Estimates for ideal, clean interfaces

compound  theory  remark  work of separation W$_{sep}$ [J/m²]
hexagonal LiPd(10$\bar{1}$0)/hexagonal CdS(11$\bar{2}$0)  surrogate r2SCAN+rVV10  this method failed a lab check: work of separation  1.55
tetragonal AgIn$_5$Se$_8$(001)/cubic SiGe(110)  surrogate r2SCAN+rVV10  -  0.61
fluorite-type DyH$_2$(110)/bcc Cr(111)  surrogate r2SCAN+rVV10  -  2.2
cubic SrPd$_2$(110)/CsCl-type PrCd(110)  surrogate r2SCAN+rVV10  -  2.5
fcc Cu(110)/cubic Cu$_3$VS$_4$(110)  surrogate r2SCAN+rVV10  this method failed a lab check: work of separation  1.59
Pnnm NiSb2(010) on P4/mmm NbIr(110)  surrogate r2SCAN+rVV10  -  2.76
cubic YH$_2$(111)/marcasite-type OsSb$_2$(110)  surrogate r2SCAN+rVV10  this method failed a lab check: work of separation  1.45
orthorhombic TiGe$_2$(111)/β′-TaRu(111)  surrogate r2SCAN+rVV10  -  3.86
Pbam Ti9Se2(010) on P213 RuSi(110)  surrogate r2SCAN+rVV10  this method failed a lab check: work of separation  3.01
Fd-3m LaNi2(100) on R-3c NdAlO3(10-14)  surrogate r2SCAN+rVV10  this method failed a lab check: work of separation  1.81
orthorhombic Ag$_3$Sn(100)/B20 PdGa(111)  surrogate r2SCAN+rVV10  -  2.22
Fm-3m HoAs(100) on P63/mmc Os(10-10)  surrogate r2SCAN+rVV10  -  2.92
WC-type ZrTe(10$\bar{1}$1)/tetragonal W$_5$Si$_3$(101)  surrogate r2SCAN+rVV10  -  3.02
hexagonal Zr$_5$Al$_3$C(0001)/face-centered cubic Ni(111)  surrogate r2SCAN+rVV10  -  4.03
tetragonal MoO$_2$(001)/tetragonal TaO$_2$(110)  surrogate r2SCAN+rVV10  -  1.93
cubic TlBr(100)/tetragonal TmOI(001)  surrogate r2SCAN+rVV10  -  0.23
hexagonal Zr(0001)/orthorhombic Pb$_2$OClF(001)  surrogate r2SCAN+rVV10  this method failed a lab check: work of separation  1.98
Fm-3m Ir2P(111) on P-3m1 PdTe2(0001)  surrogate r2SCAN+rVV10  -  2.25
I4/mcm Hf2Si(001) on P21/c Ba3P14(010)  surrogate r2SCAN+rVV10  this method failed a lab check: work of separation  2.86
tetragonal TiAlN$_2$(001) [rock salt (100)]/tetragonal CuGaTe$_2$(103)  surrogate r2SCAN+rVV10  this method failed a lab check: work of separation  1.4
cubic YPt$_3$(110)/orthorhombic BaAg$_2$(011)  surrogate r2SCAN+rVV10  -  2.7
tetragonal Ta$_2$B(001)/spinel Co$_3$O$_4$(100)  surrogate r2SCAN+rVV10  this method failed a lab check: work of separation  5.57
tetragonal TiGa$_3$(001)/cubic BaS(100)  surrogate r2SCAN+rVV10  this method failed a lab check: work of separation  0.79
cubic RuAl(110)/cubic Cu$_3$Au(110)  surrogate r2SCAN+rVV10  -  3.35
R-3m SrSn2As2(0001) on R-3m HgIn(01-12)  surrogate r2SCAN+rVV10  -  0.58
cubic Xe(111)/rhombohedral Bi$_2$GeTe$_4$(0001)  surrogate r2SCAN+rVV10  -  0.18
B2 TbMg(100)/monoclinic As$_2$Te$_3$(001)  surrogate r2SCAN+rVV10  this method failed a lab check: work of separation  2.97
Fm-3m Ca(110) on Pnma SrY2O4(001)  surrogate r2SCAN+rVV10  this method failed a lab check: work of separation  1.03
NaCl-type HoS(100)/monoclinic InTaO$_4$(110)  surrogate r2SCAN+rVV10  this method failed a lab check: work of separation  1.75
Zn(0001) on a tugarinovite-structured WO$_2$(100) substrate  surrogate r2SCAN+rVV10  this method has passed no lab check, and failed one on pairs that react  0.79
P63/mmc Nb4AlC3(0001) on Fd-3m ZrMo2(111)  surrogate r2SCAN+rVV10  -  5.61
zircon-type YVO$_4$(110)/tetragonal ZrO$_2$(001)  surrogate r2SCAN+rVV10  -  1.33